Estimates for ideal, clean interfaces

ML-predicted r2SCAN+rVV10 gives FeRh(100) (Pm-3m) grown on InSb(100) (F-43m) (remark: this method failed a lab check: work of separation) an ideal work of separation of 2.6 J/m².
ML-predicted r2SCAN+rVV10 predicts that Al2O3(01-12) (R-3c) grown on BeSiN2(010) (Pna2_1) has an ideal work of separation of 3.5 J/m².
ML-predicted r2SCAN+rVV10 predicts that CuS2(100) (Pa-3) grown on Pd(110) (Fm-3m) has an ideal work of separation of 2.2 J/m².
ML-predicted r2SCAN+rVV10 gives ScRh3(111) (Pm-3m) grown on Ba3P2O8(0001) (R-3m) (remark: this method failed a lab check: work of separation) an ideal work of separation of 0.9 J/m².
ML-predicted r2SCAN+rVV10 predicts that TiO(20-1) (C2/m) grown on Co(111) (Fm-3m) has an ideal work of separation of 3.5 J/m².
ML-predicted r2SCAN+rVV10 predicts that ZrGe2(021) (Cmcm) grown on Hf5Ge3(10-10) (P6_3/mcm) has an ideal work of separation of 3.2 J/m².
ML-predicted r2SCAN+rVV10 gives TiN(001) on HfSi2(111) (C49 structure) (remark: this method has passed no lab check, and failed one on pairs that react) an ideal work of separation of 1.6 J/m².
ML-predicted r2SCAN+rVV10 gives Pm-3n W(100) on C2/m TaAs2(20-1) an ideal work of separation of 3.6 J/m².
ML-predicted r2SCAN+rVV10 predicts that HoMg(110) (Pm-3m) grown on TiRe(111) (Pm-3m) has an ideal work of separation of 3.4 J/m².
ML-predicted r2SCAN+rVV10 gives Zr2Si(211) (I4/mcm) grown on ZrGeTe4(010) (Cmc2_1) (remark: this method failed a lab check: work of separation) an ideal work of separation of 1.4 J/m².
ML-predicted r2SCAN+rVV10 predicts that SrPd5(0001) (P6/mmm) grown on Ca4P2O(001) (I4/mmm) (remark: this method failed a lab check: work of separation) has an ideal work of separation of 2.4 J/m².
ML-predicted r2SCAN+rVV10 predicts that Cu3Au(110) (Pm-3m) grown on TiW(110) (Fd-3m) [bcc (110)] has an ideal work of separation of 4 J/m².